Estimated by a model fitted to DFT

ML-estimated DFT-HSE06 run on germanium-I, substitutional Br atom paired with a substitutional Sn atom (Br_Ge–Sn_Ge) finished: binding energy (positive if they attract) (Fermi level at the valence band's top) = 0.23 eV
ML-predicted DFT-HSE06 run on 4H-carborundum, antisite Si on the C sublattice paired with the Co interstitial (Si_C–Co_i) finished: binding energy (positive if they attract) (Si_C(0) + Co_i(+2) → Si_C–Co_i(+2)) = 0.84 eV